Predictions of a model fitted to DFT (not calculations):

amorphous Ta51Al49 oxide
functional: ML-DFT-r2SCAN
remark: a learned potential made the glass
formation energy: -3.0 eV/atom

amorphous Si13Sb9Se78
functional: ML-r²SCAN+D3
remark: a learned potential made the glass
formation energy: -0.1 eV/atom

Si$_{0.53}$Sr$_{0.44}$Ti$_{0.03}$O$_{1.56}$ glass
functional: ML-DFT-r2SCAN
remark: a learned potential made the glass
formation energy: -3.1 eV/atom

Si$_{0.24}$As$_{0.26}$Te$_{0.18}$Se$_{0.32}$ glass
functional: ML-r²SCAN+D3
remark: a learned potential made the glass
formation energy: -0.1 eV/atom

Si$_{0.25}$Te$_{0.27}$Se$_{0.48}$ glass
functional: ML-r²SCAN+D3
remark: a learned potential made the glass
formation energy: -0.2 eV/atom

Si$_{0.47}$Al$_{0.28}$Ta$_{0.25}$O$_{1.985}$ glass
functional: ML-DFT-r2SCAN
remark: a learned potential made the glass
formation energy: -3.0 eV/atom

Ga$_{0.47}$Te$_{0.36}$Se$_{0.17}$ glass
functional: ML-r²SCAN+D3
remark: a learned potential made the glass
formation energy: -0.4 eV/atom

Si$_{0.41}$Al$_{0.33}$Ti$_{0.26}$O$_{1.835}$ glass
functional: ML-DFT-r2SCAN
remark: a learned potential made the glass
formation energy: -3.0 eV/atom